Surrogate-model predictions

Formula & System & Method & Pair binding energy (Re_Hf(+2) + Sr_Hf(-2) → Re_Hf–Sr_Hf(0)) [eV] \\
\hline
monoclinic HfO2 & Re on Hf's site next to Sr on Hf's site & surrogate HSE06 & 1.18 \\